Learned estimates of DFT results for materials that may not exist (not first-principles results).

ML-r2SCAN run on ZrTi2O6 in C2/m finished: Debye temperature θD = 593 K
ML-r2SCAN run on hexagonal Hf2AlSc6 in No. 189 finished: Debye temperature θD = 333 K